Machine-learning estimates, not calculations

At the estimated r2SCAN+rVV10 level, ZrMo2(100) (Fd-3m) on an Ag(111) (Fm-3m) substrate shows a work of separation W_sep of 2.76 J m-2.
According to estimated r2SCAN+rVV10, In(101) (I4/mmm) on a Ba2ZnBi2(110) (Ibam) substrate (remark: this method failed a lab check: work of separation) has a work of separation W_sep of 0.81 J m-2.
At the estimated r2SCAN+rVV10 level, WSi2(001) (I4/mmm) on an YNi2(100) (Fd-3m) substrate shows a work of separation W_sep of 3.99 J m-2.
According to estimated r2SCAN+rVV10, YbSi2(11-20) (P6/mmm) on a NiAl(110) (Pm-3m) substrate has a work of separation W_sep of 2.17 J m-2.
According to estimated r2SCAN+rVV10, Fm-3m Mg2Sn(111) on P63/mmc BaAgSb(0001) has a work of separation W_sep of 0.89 J m-2.
According to estimated r2SCAN+rVV10, InPO4(011) (Cmcm) on a La2O3(01-11) (P-3m1) substrate has a work of separation W_sep of 1.24 J m-2.
At the estimated r2SCAN+rVV10 level, Rb2S(111) (Fm-3m) on a GaP(110) (F-43m) substrate shows a work of separation W_sep of 0.29 J m-2.
At the estimated r2SCAN+rVV10 level, Mo5Si3(101) (I4/mcm) on a Hf(0001) (P63/mmc) substrate shows a work of separation W_sep of 4.47 J m-2.
According to estimated r2SCAN+rVV10, Pd20Te7(01-12) (R-3) on a Bi2Al4O9(100) (Pbam) substrate (remark: this method failed a lab check: work of separation) has a work of separation W_sep of 0.97 J m-2.
According to estimated r2SCAN+rVV10, R-3m AgScO2(01-12) on P42/mnm RuIn3(001) has a work of separation W_sep of 0.84 J m-2.
At the estimated r2SCAN+rVV10 level, Pb(111) (Fm-3m) on a Ru(10-11) (P63/mmc) substrate shows a work of separation W_sep of 2.81 J m-2.
According to estimated r2SCAN+rVV10, Bi4Se3(0001) (R-3m) on a CaCrO4(100) (I41/amd) substrate (remark: this method failed a lab check: work of separation) has a work of separation W_sep of 0.38 J m-2.
At the estimated r2SCAN+rVV10 level, Fm-3m ZrN(100) on Pnma SrZnO2(100) (remark: this method failed a lab check: work of separation) shows a work of separation W_sep of 1.3 J m-2.
According to estimated r2SCAN+rVV10, Ta2C(0001) (P-3m1) on an IrSi(010) (Pnma) substrate has a work of separation W_sep of 5.29 J m-2.
According to estimated r2SCAN+rVV10, Al(100) (Fm-3m) on a Cu2HgSiS4(010) (Pmn21) substrate (remark: this method failed a lab check: work of separation) has a work of separation W_sep of 0.79 J m-2.
According to estimated r2SCAN+rVV10, Ta2GaC(0001) (P63/mmc) on an AlTi4N3(0001) (P63/mmc) substrate has a work of separation W_sep of 6.12 J m-2.
At the estimated r2SCAN+rVV10 level, WC(11-20) (P-6m2) on a MgCu2(110) (Fd-3m) substrate shows a work of separation W_sep of 3.6 J m-2.
According to estimated r2SCAN+rVV10, Nb(110) (Im-3m) on a HoRh(111) (Pm-3m) substrate has a work of separation W_sep of 3.76 J m-2.
At the estimated r2SCAN+rVV10 level, the La(111)/TaC(001) interface (remark: this method has passed no lab check, and failed one on pairs that react) shows a work of separation W_sep of 2.52 J m-2.
At the estimated r2SCAN+rVV10 level, Sc2C(10-10) (P-3m1) on a DyH2(111) (Fm-3m) substrate shows a work of separation W_sep of 1.56 J m-2.
At the estimated r2SCAN+rVV10 level, Fm-3m PtIn2(111) on P3121 Se(10-10) (remark: this method failed a lab check: work of separation) shows a work of separation W_sep of 0.8 J m-2.
According to estimated r2SCAN+rVV10, Nb3Al2C(110) (P4132) on a Ta3Al2C(110) (P4132) substrate has a work of separation W_sep of 6.02 J m-2.
At the estimated r2SCAN+rVV10 level, NbB2(0001) (P6/mmm) on a NbTe4(111) (P4/mcc) substrate shows a work of separation W_sep of 2.86 J m-2.
At the estimated r2SCAN+rVV10 level, MgSe(100) (Fm-3m) on a BaWO4(112) (I41/a) substrate shows a work of separation W_sep of 0.73 J m-2.
At the estimated r2SCAN+rVV10 level, KMgH3(100) (Pm-3m) on a MgGeP2(001) (I-42d) substrate shows a work of separation W_sep of 1.37 J m-2.
At the estimated r2SCAN+rVV10 level, HfTe2(0001) (P-3m1) on an YIr2(111) (Fd-3m) substrate shows a work of separation W_sep of 1.71 J m-2.
At the estimated r2SCAN+rVV10 level, NiAs(10-10) (P63/mmc) on a Cu3Al(100) (Pmmn) substrate shows a work of separation W_sep of 1.97 J m-2.
At the estimated r2SCAN+rVV10 level, NbAs2(20-1) (C2/m) on a CdSe(10-10) (P63mc) substrate (remark: this method failed a lab check: work of separation) shows a work of separation W_sep of 0.83 J m-2.
At the estimated r2SCAN+rVV10 level, Mo3Ga(100) (Pm-3n) on a Nb3Ge(100) (Pm-3n) substrate shows a work of separation W_sep of 4.97 J m-2.
At the estimated r2SCAN+rVV10 level, P6/mmm YGa2(0001) on Pm-3m PrHg(111) shows a work of separation W_sep of 2.18 J m-2.
According to estimated r2SCAN+rVV10, HoTl(110) (Pm-3m) on an AlInAs2(100) (P-4m2) [zincblende (110)] substrate (remark: this method failed a lab check: work of separation) has a work of separation W_sep of 1.55 J m-2.
At the estimated r2SCAN+rVV10 level, TiIr3(110) (Pm-3m) on a RuAl(100) (Pm-3m) substrate shows a work of separation W_sep of 5.05 J m-2.